Machine-learning estimates, not calculations

Compound & Theory & Remark & Work of separation [J/m²] \\
\hline
P21/c MoO2(10-1) on F-43m ZnTe(110) & surrogate r2SCAN+rVV10 & this method failed a lab check: work of separation & 0.32 \\
hexagonal MgB2(10-11) with a cubic LaZn(111) overlayer & surrogate r2SCAN+rVV10 & - & 2.56 \\